crystal & theory & remark & zero-frequency dielectric constant \\
\hline
amorphous Si67Ti25Nb8 oxide & ML-r²SCAN & a learned potential made the glass & 6.46 \\
Si$_{0.44}$Na$_{0.37}$Al$_{0.19}$O$_{1.35}$ glass & ML-r²SCAN & a learned potential made the glass & 5.92 \\